At the ML-r²SCAN level, Sc2BiBMo2O12 (P2_1) shows an atomic volume of 12 Å3/atom.

At the ML-r²SCAN level, BaGeP2 (C2/c) shows an atomic volume of 26 Å3/atom.

According to ML-r²SCAN, VPtSi2 (Cmcm) has an atomic volume of 14 Å3/atom.

According to ML-r2SCAN+rVV10, Au2InHfSe4 (I-42m) has an atomic volume of 28 Å3/atom.